Output of a DFT surrogate for real and hypothetical materials

ML-r²SCAN with HSE06 band edges run on ordered MgSe0.5S0.5 [R3m, No. 160], S on the Se site, in the growth that favours it most (remark: further charges may be stable) finished: formation energy with Fermi level in mid gap = 0.0 eV
ML-r²SCAN with HSE06 band edges run on CdMn3O4 [I-42m, No. 121], vacancy on the Cd sublattice, in the growth that favours it most (remark: further charges may be stable) finished: formation energy with Fermi level in mid gap = 2.4 eV
ML-r²SCAN+rVV10 with HSE06 band edges run on MgIn2SnAs4 [I-42m], Sc on Mg's site, in the growth that favours it most (remark: further charges may be stable) finished: formation energy with Fermi level in mid gap = 0.9 eV
ML-r²SCAN+rVV10 with HSE06 band edges run on MgCd2Te3 [Cc, No. 9], substitutional F on the Te site, in the growth that favours it most (remark: further charges may be stable) finished: formation energy with Fermi level in mid gap = 1.8 eV